Crystal	Theory	Remark	Result
amorphous Al0.61Ba0.22Hf0.17O1.475	ML-r²SCAN	a learned potential made the glass	static relative permittivity 11.1
orthorhombic Bi2TeO5(100) grown on cubic strontium sulfide (100)	ML-r2SCAN+rVV10	this method failed a lab check	work of separation per unit area 0.49 J m-2
monolayer WS2 on Ru(11-20)	ML-r2SCAN+rVV10	-	unrelaxed work of adhesion 1.78 J m-2
face-centered cubic platinum(110) deposited on AgAl5Se8(001) [P-42m]	ML-r2SCAN+rVV10 with HSE06 band edges	this method failed a lab check	electron Schottky barrier 1.19 eV